Estimates, from a fitted model

ML-estimated atomic volume [Å³ per atom]
K$_{3}$BNb$_{4}$O$_{13}$: 13.78
NaSr$_{4}$ClO$_{4}$: 18.28
LaH2B4BrO8 (Cc): 11.55
Na$_{3}$EuAsCO$_{7}$: 13.13
Li$_{3}$AlAs$_{2}$S$_{2}$O$_{14}$: 11.41
Ag$_{5}$SnAs$_{3}$: 19.90
Al$_{2}$PH$_{2}$CO$_{7}$: 11.51
Ca$_{3}$Ga$_{3}$As$_{5}$: 23.3
Sr2FeReO6: 12.33
SrP3O6: 14.69
Tb0.95Lu0.05: 31.8
DyS$_{12}$: 25.7
CrZn(WO4)2: 11.00
Sr$_{6}$V$_{4}$Co$_{3}$Ge$_{7}$S$_{29}$: 21.9
AsIO$_{2}$F$_{8}$: 14.97
Li$_{2}$SiSnO$_{4}$: 11.97
Ni0.02Co0.03ZrTe3: 28.7
Cs$_{4}$W$_{5}$O$_{17}$: 16.87
Sr$_{2}$Cr$_{3}$P$_{4}$H$_{2}$O$_{16}$: 11.76
Zn$_{5}$Cl$_{2}$S$_{4}$: 20.9
Sm$_{2}$Mo$_{3}$H$_{2}$Se$_{2}$O$_{17}$: 13.32
NdOI: 25.3
Tm2Ba3Cu9P7: 18.27
Na4TaPdO5F (P21/c): 12.70